Estimates for ideal, clean interfaces

compound & functional & remark & work of separation [J/m²] \\
\hline
4H-CdBr₂(0001)/rhombohedral Ba₂NF(011̄2) & surrogate r²SCAN+rVV10 & - & 0.39 \\
Mg(0001) on Li-ended LiAlO2(101) (γ-LiAlO2 structure) & surrogate r²SCAN+rVV10 & this method failed a lab check: a work of adhesion's change between two substrates & 0.59 \\
Cmmm Ta5B6(010) on Pm-3m CoAl(100) & surrogate r²SCAN+rVV10 & - & 6.49 \\
AlB2-type ThNi₂(101̄0)/hexagonal Sr(101̄1) & surrogate r²SCAN+rVV10 & - & 2.47 \\
Fm-3m Ag(111) on C2/c SrAl4O7(001) & surrogate r²SCAN+rVV10 & this method failed a lab check: work of separation & 1.01 \\
cubic Ta₃Al₂C(100)/B1 NdTe(100) & surrogate r²SCAN+rVV10 & - & 1.98 \\
Re(0001) on Y-ended YB2(0001) (aluminium diboride structure) & surrogate r²SCAN+rVV10 & this method has passed no lab check, and failed one on pairs that react & 3.38 \\
CsCl-type TiRe(100)/cubic Laves phase NdMg₂(100) & surrogate r²SCAN+rVV10 & - & 3.6 \\
orthorhombic Cu₂SnTe₃(010)/hexagonal GaS(0001) & surrogate r²SCAN+rVV10 & this method failed a lab check: work of separation & 0.19 \\
orthorhombic Sc₂Se₃(001)/rhombohedral CaCN₂(112̄0) & surrogate r²SCAN+rVV10 & - & 0.66 \\
orthorhombic HfSi(110)/hexagonal NbN(101̄0) & surrogate r²SCAN+rVV10 & - & 2.09 \\
hexagonal Hf₂S(0001)/hexagonal InN(0001)A & surrogate r²SCAN+rVV10 & this method failed a lab check: work of separation & 4.13 \\
Li₂SiO₃(100) (lithium metasilicate structure)/CuPd(110) interface & surrogate r²SCAN+rVV10 & this method failed a lab check: a work of adhesion's change between two substrates & 0.66 \\
tetragonal Ti₂N(111)/hexagonal La₁₀Si₈O₃(101̄0) & surrogate r²SCAN+rVV10 & - & 2.76 \\
3C-Ag(111)/cubic Ge(110) & surrogate r²SCAN+rVV10 & this method failed a lab check: work of separation & 1.75 \\
Pa-3 PdSb2(111) on P63mc BeO(0001)A & surrogate r²SCAN+rVV10 & this method failed a lab check: work of separation & 0.77 \\
F-43m CdS(110) on R-3m KLaS2(10-14) & surrogate r²SCAN+rVV10 & - & 0.67 \\
P42/nmc ZrO2(001) on R-3c Ga2O3(01-12) & surrogate r²SCAN+rVV10 & - & 2.43 \\
L12 NbRh₃(111)/cubic SrF₂(111) & surrogate r²SCAN+rVV10 & this method failed a lab check: work of separation & 0.75 \\
cubic Ge(111)/cubic BeS(110) & surrogate r²SCAN+rVV10 & - & 0.7 \\
Ti(0001) on YTaO4(010) (M′-fergusonite structure) & surrogate r²SCAN+rVV10 & this method failed a lab check: a work of adhesion's change between two substrates & 2.18 \\
orthorhombic Y₃Ge₄(001)/ilmenite-type CaSnO₃(011̄2) & surrogate r²SCAN+rVV10 & this method failed a lab check: work of separation & 2.22 \\
tetragonal AgInS₂(110)/cubic ScN(100) & surrogate r²SCAN+rVV10 & - & 0.65 \\
cubic ScAl₃(100)/cubic CdSe(100) & surrogate r²SCAN+rVV10 & this method failed a lab check: work of separation & 1.33 \\
Pmn21 WTe2(001) on R-3m Ti5Al2C3(0001) & surrogate r²SCAN+rVV10 & - & 2.1 \\
tetragonal MgSiAs₂(110)/hexagonal BeO(101̄0) & surrogate r²SCAN+rVV10 & - & 0.98 \\
hexagonal Ru(101̄1)/orthorhombic AlGaN₂(100) [wurtzite (11-20)] & surrogate r²SCAN+rVV10 & this method failed a lab check: work of separation & 2.89 \\
cubic TiC(100)/anti-ThCr2Si2-type La₂BiO₂(103) & surrogate r²SCAN+rVV10 & - & 1.24 \\
monoclinic TiS₃(101̄)/tetragonal HgI₂(001) & surrogate r²SCAN+rVV10 & - & 0.23 \\
Fd-3m LiGa(111) on I4/mmm TaNi2(001) & surrogate r²SCAN+rVV10 & - & 2.71 \\
trigonal Zr₅Te₆(101̄0)/trigonal Pd₃P₂S₈(0001) & surrogate r²SCAN+rVV10 & this method failed a lab check: work of separation & 0.86 \\
cubic SrMg(111)/rhombohedral B(101̄1) & surrogate r²SCAN+rVV10 & this method failed a lab check: work of separation & 2.82 \\